{"formula": "hexagonal Rb3Sb", "sg": "P63/mmc, hexagonal", "case": "Cu interstitial, in the growth limit that most favours this defect", "xc": "ML-r2SCAN+rVV10 with HSE06 band edges", "remark": "further charges may be stable", "formation energy (EF = Eg/2) [eV]": 0.61}
{"formula": "HgZn2S3", "sg": "Fdd2", "case": "Al on Zn's site", "xc": "ML-hybrid DFT (HSE06)", "remark": "further charges may be stable", "E(0/1+) - E_VBM [eV]": 2.10}
{"formula": "orthorhombic ErZr2Si6Rh9", "sg": "Pmmm, orthorhombic", "xc": "ML-DFT (r2SCAN)", "shear modulus [GPa]": 103}
{"formula": "orthorhombic CeCu4Ni (201)", "sg": "Cmmm, orthorhombic", "xc": "ML-DFT (PBEsol)", "workfunction [eV]": 3.73}
{"formula": "amorphous Se oxynitride with 38% N", "xc": "ML-r2SCAN+rVV10", "remark": "a learned potential made the glass", "Young's modulus [GPa]": 32.2}
{"formula": "monoclinic Mn5Ga6", "sg": "C2/m, monoclinic", "xc": "ML-DFT (r2SCAN)", "bulk modulus K [GPa]": 81}
{"formula": "tetragonal BaPt2S3", "sg": "P41212, tetragonal", "case": "Si atom occupying a Pt lattice site", "xc": "ML-hybrid DFT (HSE06)", "remark": "further charges may be stable", "E(0/1+) - E_VBM [eV]": 0.62}
{"formula": "In0.5625Al0.4375As/In0.8125Ga0.1875As0.125P0.875 on InP(001)", "xc": "ML-HSE06 + spin-orbit coupling", "remark": "this method failed a lab check", "conduction band discontinuity ΔEc (positive if higher in In0.8125Ga0.1875As0.125P0.875) [eV]": -0.16}
{"formula": "amorphous nickel-copper (75 at.% Ni and 25 at.% Cu)", "xc": "ML-DFT (r2SCAN)", "remark": "a learned potential made the glass; the modulus is about 15% above a fully relaxed glass's", "Young's modulus [GPa]": 118}
{"formula": "monoclinic BaY2Te2O2", "sg": "P2/m, monoclinic", "xc": "ML-r2SCAN and r2SCAN+rVV10", "ε_inf": 5.75}
{"formula": "Hf2Sb3Os4Pd5Rh3", "sg": "C2/m", "xc": "ML-DFT (r2SCAN)", "bulk modulus K [GPa]": 202}
{"formula": "orthorhombic KBaHfWO5N", "sg": "Imm2, orthorhombic", "xc": "ML-hybrid DFT (HSE06)", "predicted band gap Eg [eV]": 3.07}
{"formula": "amorphous Si65Sc35 oxynitride with 9% N", "xc": "ML-hybrid DFT (HSE06)", "remark": "a learned potential made the glass", "predicted electronic band gap taking tail states into account [eV]": 4.81}
{"formula": "P4/mmm TaRu(101) on I-42d CuInSe2(110)", "xc": "ML-r2SCAN+rVV10", "remark": "this method failed a lab check", "interfacial work of separation [J/m2]": 2.19}
{"formula": "orthorhombic Hf3TaC4", "sg": "Cmmm, orthorhombic", "case": "pair of Ta_Hf and Hf_Ta antisite defects, charge: 0", "xc": "ML-DFT (r2SCAN)", "ΔE for site exchange of a nearby atom pair [eV]": 0.05}
{"formula": "ZnHg3S4", "sg": "I-42m", "case": "temperature: 300", "xc": "ML-r2SCAN+rVV10", "isotope-pure κph at T = 300 K, averaged over directions (BTE, r2SCAN) [W/mK]": 0.53}